Learned estimates of DFT results for materials that may not exist

Q: What does ML-r2SCAN+U give for a (110)-oriented surface of ScF3 (scandium trifluoride) [Pm-3m]?
A: The surface energy is 0.80 J/m².